README: all listed values are machine-learned estimates of what the stated method would give and should not be cited as calculations or measurements. Some random noise has been added.

As for a pair made of an interstitial Cr atom and a substitutional P impurity at the Hf site in monoclinic HfO2, the binding energy of the complex for neutral pair from neutral constituents (positive means attraction) with ML-predicted HSE06 comes out at 3.5 eV.
The bulk-to-interface segregation energy that ML-predicted r2SCAN assigns to an extra Sc atom between lattice sites at the TaRh$_{3}$/Si(110) interface (remark: an idealized interface) is about -2.6 eV.
In the case of an interstitial Mn atom at the Si(110) face beneath a layer of VGe$_{2}$ (remark: an idealized interface), the segregation energy (negative when the best interface site is more stable than a site inside the semiconductor) from ML-predicted r2SCAN is -1.8 eV.
Result for P occupying one Si site in the interfacial region of Ta$_{2}$Si/Si(100) (remark: an idealized interface), ML-predicted r2SCAN level, segregation energy (energy change on moving the dopant from inside the semiconductor to its most stable interface site): -1.18 eV.
The ML-predicted HSE06 data give the pairing energy for neutral pair from neutral constituents (> 0 is attractive) for the complex formed by interstitial sulfur and a vanadium-on-silicon substitution in zincblende SiGe (No. 216, an ordered alloy) as about 2.0 eV.
For an extra Cl atom between lattice sites located at the Si(111)/ZrW$_{2}$ (relaxed from COD 1540828) boundary (remark: an idealized interface), we find the ML-predicted r2SCAN dopant segregation energy to be about -3.4 eV.
In this work, the interfacial segregation energy (energy at the preferred interface site, taking the semiconductor interior as zero) for an extra Al atom between lattice sites at the buried interface of Al$_{0.9}$Mg$_{0.1}$O$_{1.45}$-covered SiGe(100) (remark: an idealized interface; a learned potential made the glass) at the ML-predicted r2SCAN level is -2.68 eV.
We consider the P-on-Ge substitution located at the Ge(110)/Ir$_{2}$Si boundary (remark: an idealized interface), for which the ML-predicted r2SCAN segregation energy (minimum dopant energy over interface sites minus its energy within the semiconductor) is -1.4 eV.
The short answer is that the ML-predicted r2SCAN work of separation (relaxed, with the impurity staying on whichever surface gives the lower energy) for Rh(111) bonded to rutile-structured TiO$_{2}$(110) with H at an areal density of 3.9 nm^-2 in between (remark: not checked against measurements) is 0.8 J m-2.
Here the relaxed work of separation for Cr(110) in contact with CaF$_{2}$(111) across an interface containing 7.9e14 Si atoms per square centimetre (remark: not checked against measurements) is given by ML-predicted r2SCAN as 0.31 J m-2.
Within the ML-predicted HSE06 approximation, the association energy (> 0 is attractive) for neutral pair from neutral constituents for Sb substituting for Ge adjacent to P substituting for Ge (Sb<sub>Ge</sub>–P<sub>Ge</sub>) in zinc blende SiGe (an ordered alloy) takes the value 0.53 eV.
For N substituting for Se and Ta substituting for W side by side in WSe$_{2}$ monolayer, we find the ML-predicted HSE06 pair stabilization energy (energy saved by combining two neutral defects into a neutral complex) to be about 0.9 eV.
For the binding energy E_b for neutral defects (positive means attraction) for the F–Sr complex (F_Ge–Sr_Ge) in zinc blende Si0.5Ge0.5 (ordered alloy), the ML-predicted HSE06 value is 3.23 eV.
With exchange and correlation described by ML-predicted HSE06, the binding energy (positive if they attract) (between neutral defects) for the arsenic–chromium complex (As(O)–Cr(i)) in magnesium oxide (MgO) is 5.9 eV.
For a system consisting of the Fe(110)/HfC(001) boundary decorated with Cl impurities at 2.7e14 cm⁻² (remark: this method has passed no lab check, and failed one on pairs that react), the ML-predicted r2SCAN+rVV10 separation energy per unit area (after relaxation, impurity kept on the side that minimizes the energy) is 1.8 J m-2.
The table lists the ML-predicted r2SCAN dopant segregation energy for substitutional Mg at the NiGe/Si(100) interface (remark: an idealized interface) as -3.4 eV.
Using ML-predicted r2SCAN+rVV10, we find that the interfacial work of separation for the Ti(0001)/HfC(001) boundary decorated with 7.5 atoms/nm² of Cr (remark: this method has passed no lab check, and failed one on pairs that react) is 4.65 J m-2.
